Estimates for ideal, clean interfaces

According to ML-estimated r2SCAN+rVV10, Ta2GaC(0001)/YTaO4(010) (remark: this method failed a lab check: work of separation) has an interface separation energy of 1.57 J m⁻².
At the ML-estimated r2SCAN+rVV10 level, La2Sn2O7(100)/SnO(001) shows an interface separation energy of 0.63 J m⁻².
At the ML-estimated r2SCAN+rVV10 level, VP(10-10)/IrSi(010) shows an interface separation energy of 2.74 J m⁻².
At the ML-estimated r2SCAN+rVV10 level, Sr2Nb5O9(001)/Bi(01-12) shows an interface separation energy of 0.85 J m⁻².
According to ML-estimated r2SCAN+rVV10, MgPd(110)/AcOBr(001) (remark: this method failed a lab check: work of separation) has an interface separation energy of 0.25 J m⁻².
At the ML-estimated r2SCAN+rVV10 level, I4/mcm Hf2Ge(211) on P-3m1 CaZn2As2(0001) (remark: this method failed a lab check: work of separation) shows an interface separation energy of 1.82 J m⁻².
At the ML-estimated r2SCAN+rVV10 level, VSi-ended V3Si(001) covered by Ca(111) (remark: this method has passed no lab check, and failed one on pairs that react) shows a work of interfacial separation per unit area of 2.39 J m⁻².
According to ML-estimated r2SCAN+rVV10, I4/mmm In(001) on P21/c Ba3P14(010) (remark: this method failed a lab check: work of separation) has an interface separation energy of 0.51 J m⁻².
At the ML-estimated r2SCAN+rVV10 level, WSi2(001)/Ti8C5(0001) shows an interface separation energy of 4.83 J m⁻².
At the ML-estimated r2SCAN+rVV10 level, Fm-3m Ir(100) on P63/mmc TiSe(10-10) shows an interface separation energy of 3.62 J m⁻².
At the ML-estimated r2SCAN+rVV10 level, CoSi2(111)/V(110) shows an interface separation energy of 4.46 J m⁻².
According to ML-estimated r2SCAN+rVV10, C2/c LiTa3O8(010) on Fm-3m YN(100) has an interface separation energy of 1.84 J m⁻².